ML-r²SCAN+rVV10 with HSE06 band edges predicts that Fm-3m LiBr(100) on F-43m BeTe(110) has a ΔE_c (LiBr relative to BeTe) of 1.32 eV.

ML-DFT (r2SCAN) gives Cd2GeSnP4 (space group I-4) a longitudinal e_max of 0.09 C/m².